A fitted model's guesses for real and hypothetical materials:

Task: estimate the ML-r²SCAN result for a-FeZr (atomic ratio Fe:Zr = 94:6) (remark: a learned potential made the glass).
Answer: density 7.58 g/cm³

Q: What does ML-r²SCAN give for a dilute Ga solute in In [I4/mmm]?
A: The heat of solution from its element is 0.41 eV.